| formula | functional | remark | result |
|---|---|---|---|
| Si–Al–O–N glass (23.6 at.% Si, 14.4 at.% Al, 48.3 at.% O and 13.6 at.% N) | ML-HSE06 hybrid DFT | a learned potential made the glass | estimated band gap including tail states 4.8 eV |
| Si23.3Al5.8Ti5.1O65.7 glass | ML-r2SCAN meta-GGA | a learned potential made the glass | estimated band gap including tail states 3.3 eV |
| SiAsSe glass (atomic ratio Si:As:Se = 25:14:61) | ML-HSE06 hybrid DFT | a learned potential made the glass | estimated bandgap without tail states 2.7 eV |
| GaGeSbSe glass (atomic ratio Ga:Ge:Sb:Se = 9:31:17:43) | ML-HSE06 hybrid DFT | a learned potential made the glass | estimated bandgap without tail states 1.6 eV |
| GaGeSeS glass (atomic ratio Ga:Ge:Se:S = 12:42:39:7) | ML-HSE06 hybrid DFT | a learned potential made the glass | estimated bandgap without tail states 1.8 eV |
| AsSbSe glass (atomic ratio As:Sb:Se = 27:7:66) | ML-HSE06 hybrid DFT | a learned potential made the glass | estimated bandgap without tail states 2.0 eV |
| Si27La7.6O65.4 glass | ML-r2SCAN meta-GGA | a learned potential made the glass | estimated band gap including tail states 4.5 eV |
| AsSe glass (atomic ratio As:Se = 42:58) | ML-HSE06 hybrid DFT | a learned potential made the glass | estimated bandgap without tail states 2.2 eV |
| amorphous Si14Ge1Se85 | ML-HSE06 hybrid DFT | a learned potential made the glass | estimated bandgap without tail states 2.4 eV |
| Si26Sc5.1Ti3.1O65.8 glass | ML-HSE06 hybrid DFT | a learned potential made the glass | estimated band gap including tail states 4.9 eV |
| SiAsTe glass (atomic ratio Si:As:Te = 7:23:70) | ML-r²SCAN+D3 | a learned potential made the glass | estimated bandgap without tail states 1.0 eV |
| amorphous Se45Mg38Y17 oxide | ML-HSE06 hybrid DFT | a learned potential made the glass | estimated band gap including tail states 4.7 eV |